Surrogate-model predictions

{"formula": "HfO2", "sg": "Pca21", "case": "N on O's site next to Se on O's site", "xc": "ML-DFT-HSE06", "binding energy (positive if they attract) (N_O(+1) + Se_O(0) → N_O–Se_O(+1)) [eV]": 1.58}